Task: estimate the ML-r2SCAN result for CaNiRhCu (R3m).
Answer: ΔHf -0.16 eV atom⁻¹

Task: estimate the ML-RPBE result for a (01-12) slab of Ca2 Mn2 Pt15 (R-3m, #166).
Answer: DFT-RPBE OH adsorption energy -0.34 eV